Machine-learning estimates, not calculations

formula & symmetry & case & functional & remark & result \\
\hline
beta-Si3N4 & - & Y–Zr complex (Y(Si)–Zr(Si)) & ML-predicted HSE06 hybrid DFT & - & association energy (positive if bound) for (Y(Si)–Zr(Si))^{0} formed from Y(Si)^{0} + Zr(Si)^{0} 0.23 eV \\
zincblende ZnS & - & Si–vacancy pair moving on the Zn sublattice, charge state 0 & estimated r2SCAN meta-GGA & - & migration barrier 1.94 eV \\
monoclinic ZrO2 & - & Cu–Mo complex (Cu(Zr)–Mo(Zr)) & ML-estimated HSE06 hybrid DFT & shallow levels aren't counted & (+/2+) thermodynamic transition level above the valence band edge 0.6 eV \\
sapphire (Al2O3) & - & Sr–Zr complex (Sr(Al)–Zr(Al)) & ML-HSE06 hybrid DFT & shallow levels aren't counted & (2-/-) thermodynamic transition level above the valence band edge 7.68 eV \\
Se1 Zn1 & - & I–Zn complex (I(Se)–Zn(i)) & surrogate HSE06 hybrid DFT & - & association energy (positive if bound) for E_F at the VBM -0.89 eV \\
Si & - & C–Be complex (C(Si)–Be(i)) & estimated HSE06 hybrid DFT & - & association energy (positive if bound) for neutral pair from neutral constituents 0.54 eV \\
Ga1 N1 & - & La–Zn complex (La(Ga)–Zn(Ga)) & ML-predicted HSE06 hybrid DFT & shallow levels aren't counted & (-/0) thermodynamic transition level above the valence band edge 0.8 eV \\
Ga1 In1 O4 Zn1 & P2/m, #10 & Be–N complex (Be(In)–N(O)), ordered alloy & estimated HSE06 hybrid DFT & shallow levels aren't counted & (3+/4+) thermodynamic transition level above the valence band edge 0.88 eV \\
zincblende BN & - & Ge–vacancy pair moving on the B sublattice, charge state -2 & ML-estimated r2SCAN meta-GGA & - & migration barrier 3.56 eV \\
monoclinic HfO2 & - & Lu–N complex (Lu(Hf)–N(O)) & ML-HSE06 hybrid DFT & shallow levels aren't counted & (+/2+) thermodynamic transition level above the valence band edge 1.53 eV \\
4H-SiC & - & In–C complex (In(Si)–C(i)) & ML-estimated HSE06 hybrid DFT & shallow levels aren't counted & (0/+) thermodynamic transition level above the valence band edge 1.53 eV \\
Cd1 Te1 & - & N(i) migration, charge state -1 & ML-estimated r2SCAN meta-GGA & - & migration barrier 1.04 eV \\
zinc-blende GaAs & F-43m & Si on As's site next to interstitial Mn & ML-predicted HSE06 hybrid DFT & - & association energy (positive if bound) for E_F at the VBM 0.93 eV \\
low quartz (SiO2) & - & As–Ca complex (As(O)–Ca(Si)) & surrogate HSE06 hybrid DFT & - & association energy (positive if bound) for E_F at the CBM -1.02 eV \\
rutile TiO2 & - & Br–vacancy pair moving on the O sublattice, charge state +1 & ML-r2SCAN meta-GGA & - & migration barrier 2.39 eV \\
bixbyite In2O3 & Ia-3, #206 & indium divacancy (V(In)–V(In)) & surrogate HSE06 hybrid DFT & shallow levels aren't counted & (0/+) thermodynamic transition level above the valence band edge 0.95 eV \\
O1 Zn1 & - & vacancy–Zn complex (V(O)–Zn(i)) & estimated HSE06 hybrid DFT & - & association energy (positive if bound) for E_F at the CBM 0.85 eV \\
HfZrO4 & Pc & Te on O's site next to interstitial Cr, an ordered alloy & estimated HSE06 hybrid DFT & shallow levels aren't counted & (4-/2-) thermodynamic transition level above the valence band edge 5.48 eV \\
bixbyite Sc2O3 & - & Pt(i) migration, charge state +2 & ML-predicted r2SCAN meta-GGA & - & migration barrier 1.87 eV \\
alpha-quartz GeO2 & P3_121, #152 & Mg–Fe complex (Mg(Ge)–Fe(i)) & ML-HSE06 hybrid DFT & shallow levels aren't counted & (+/2+) thermodynamic transition level above the valence band edge 1.05 eV \\
cubic Y2O3 & Ia-3, #206 & N–Zn complex (N(O)–Zn(Y)) & estimated HSE06 hybrid DFT & shallow levels aren't counted & (3+/4+) thermodynamic transition level below the conduction band edge 5.36 eV \\
Al1 N1 & - & Sn–vacancy complex (Sn(Al)–V(Al)) & estimated HSE06 hybrid DFT & - & association energy (positive if bound) for E_F at the VBM -0.43 eV \\
In1 P1 & - & Lu–Ta complex (Lu(In)–Ta(In)) & ML-predicted HSE06 hybrid DFT & - & association energy (positive if bound) for neutral pair from neutral constituents 0.06 eV \\
rutile SnO2 & - & S(i) migration, charge state 0 & estimated r2SCAN meta-GGA & - & migration barrier 0.57 eV \\